Rough figures, taken from calculations and perturbed at random

## 2H-MoS2 (P63/mmc), F on S's site next to a vacancy of S
approximate HSE results
(0/-) defect level above the top of the valence band: 0.83 eV

## bixbyite In2O3 (Ia-3), C on O's site next to interstitial H
approximate HSE results
remark: the host may rearrange around C_O–H_i(+3)
(3+/+) defect level above the top of the valence band: 2.06 eV